Estimates, from a fitted model

For each compound: ML-estimated ionization potential [eV]; ML-estimated bulk modulus [GPa]; ML-estimated formation enthalpy [eV atom⁻¹]; ML-estimated thermal conductivity k [W/m·K]
CuCNO = 6.33, 16.5, -0.30, 2.16
BiSnF₅ = 7.94, 33.3, -2.3, 0.86
SrMg₂As₂ = 4.35, 48.6, -1.1, 5.8
SrAl4Si3O13 = 7.80, 132, -3.4, 3.33
SnGa₆Ca₂O₁₃ = 7.87, 114, -2.4, 2.76
Li₅Sr₃CsAs₄ = 3.14, 32.5, -1.0, 1.80
Zn₄Cs₃C₁₀S₉N₁₁ = 7.08, 12.3, -0.17, 1.57
Zn₂Sr₂Li₂Si₂N₆ = 3.62, 117, -1.0, 2.91
Pr₀.₀₂Tb₀.₉₈Se₃ = 5.92, 52, -1.3, 9.8
ZrS₀.₃₄Se₁.₆₆ = 6.34, 36.9, -1.6, 4.74
AgAlBr₄ = 7.78, 12.5, -1.1, 0.382
YAsO3 = 6.47, 97, -2.7, 3.10
Cu₃AsS₃ = 5.23, 42.5, -0.26, 0.85
Ga₃TbS₆ = 7.04, 56, -1.3, 1.20
Zn₀.₉₄K₀.₀₆O = 6.84, 131, -1.8, 14.1